# Surrogate-model predictions

1. crystalline Tc3RhN4 on amorphous ZrO2: ML-r²SCAN (remark: a learned potential made the glass; this method failed a lab check) effective work function 4.21 eV
2. CaMo on amorphous HfO2: ML-r²SCAN (remark: a learned potential made the glass; this method failed a lab check) effective work function 3.27 eV
3. interface between crystalline NbZrC$_2$ and a-ZrO$_2$, interfacial oxygen 7 nm⁻²: ML-r²SCAN (remark: a learned potential made the glass; this method failed a lab check) effective work function 3.71 eV
4. crystalline Nb3Mo on amorphous HfO2: ML-r²SCAN (remark: a learned potential made the glass; this method failed a lab check) effective work function 3.82 eV